# Surrogate-model predictions for possibly hypothetical materials (not first-principles results)

* Bi2Ge2S5 (#164): ML-r2SCAN+rVV10 (remark: without LO-TO splitting) maximum zone-center phonon frequency (no LO-TO splitting) 280 cm⁻¹
* Mg13Se7S6 (#166): ML-r2SCAN meta-GGA (remark: without LO-TO splitting) maximum zone-center phonon frequency (no LO-TO splitting) 373 cm⁻¹
* Ti7LiN8 (012) surface (#47): ML-r2SCAN meta-GGA E_vac − EF 2.89 eV
* amorphous (SiO2)0.649(La2O3)0.284(Y2O3)0.068: ML-r2SCAN meta-GGA (remark: a learned potential made the glass) formation energy -3.40 eV atom⁻¹
* amorphous Sb13Te16Si71: an ML model of a learned potential dens. 4.09 g/cm³
* Cu2TaBaAs3 (#5): ML-r2SCAN meta-GGA static εr 19.0
* Mn7Al8Y (#166), neutral vacant Al site, Al-rich conditions: ML-r2SCAN meta-GGA formation energy E_f 1.86 eV
* ScLaSr2O5 (#12): ML-r2SCAN meta-GGA bulk modulus B 105 GPa
* amorphous Sc0.7Ti0.3O1.65 on Si: ML-r2SCAN with hybrid band edges (remark: a learned potential made the glass; this method failed a lab check) conduction band offset (CBO, Sc0.7Ti0.3O1.65 relative to Si) 0.85 eV
* tungsten diselenide (#194), S incorporated on the Se sublattice, under the most favorable growth conditions for the defect: ML-r2SCAN+rVV10 with HSE06 band edges (remark: further charges may be stable) defect formation energy E^f for a mid-gap Fermi level 0.03 eV
* InAs/In0.625Ga0.375As0.875Sb0.125 on InP(001): ML-HSE06 + SOC (remark: this method failed a lab check) CBO (In0.625Ga0.375As0.875Sb0.125 relative to InAs) 0.11 eV
* Ga6Cd3Se8S4 (#2): ML-G0W0 with spin-orbit coupling estimated Eg 2.67 eV
* MgGeP2(100)/hexagonal MoTe2(0001): ML-r2SCAN+rVV10 with HSE06 band edges VBO (MgGeP2 relative to MoTe2) -0.17 eV
* Pm-3m PdCu3(110) on Fd-3m Ca2Ta2O7(110): ML-r2SCAN+rVV10 (remark: this method failed a lab check) ideal work of separation 0.99 J/m²
* Cr2BeGe3 (P3112): ML-r2SCAN meta-GGA bulk modulus B 101 GPa
* Cs(111) on BAs(111)A, lattice match 3: ML-r2SCAN+rVV10 (remark: this method failed a lab check) ideal work of separation 1.05 J/m²